Machine-learning estimates, not calculations

When Be interstitial, q = 0 in ZnS (zinc-blende) is calculated with ML-predicted r2SCAN, the diffusion barrier is 0.95 eV. We ran estimated HSE06 on Lu on Hf's site next to Na on Hf's site in monoclinic HfO2 (remark: shallow levels aren't counted) and found that its position of the 0/-1 level above the VBM is 0.87 eV. We ran estimated r2SCAN on Ag in interstitial configuration, q = 0 in tetragonal ZrO2 and found that its migration barrier is 1.37 eV. We ran estimated HSE06 on a complex of a Li interstitial and an O atom at an interstitial site in alpha-quartz SiO2 (remark: shallow levels aren't counted) and found that its energy of the +1/0 transition above the valence band top is 2.7 eV. When the +2 state of interstitial Be atoms in GaP (zinc-blende) is calculated with estimated r2SCAN, the diffusion barrier is 0.75 eV. When substitutional B on the C site adjacent to Cu at an interstitial site in diamond (C) is calculated with surrogate HSE06, the complex binding energy for total charge 0 is 1.64 eV. We ran ML-predicted HSE06 on the nearest-neighbour pair of Zn substituting for C and P occupying one Si site in 4H-SiC and found that its energy lowering upon pairing, P_Si(+1) + Zn_C(-1) → P_Si–Zn_C(0) is 1.5 eV. When the Sc_Ga-Li_i complex in β-Ga2O3 is calculated with ML-predicted HSE06, the binding energy for all-neutral constituents is 0.06 eV. We ran ML-predicted HSE06 on mobile interstitial As carrying total charge +1 in WS2 (space group P63/mmc) (bulk 2H) and found that its migration enthalpy is 0.91 eV. When a nearest-neighbor pair of an extra, interstitial copper atom and interstitial copper in alpha-Al2O3 (space group R-3c) is calculated with ML-estimated HSE06, the stabilization energy of the pair in Cu_i(+1) + Cu_i(+2) → Cu_i–Cu_i(+3) is -0.32 eV. We ran ML-HSE06 on the B_Ga-Hf_Ga pair in wurtzite GaN (space group P63mc) and found that its binding energy (positive if they attract) (Fermi level at the valence band's top) is 0.11 eV. When a complex of a Mg atom occupying a Mo site and P on the Mo site in 2H-MoS2 is calculated with ML-HSE06, the fixed-charge binding energy (q = -2) is 0.4 eV.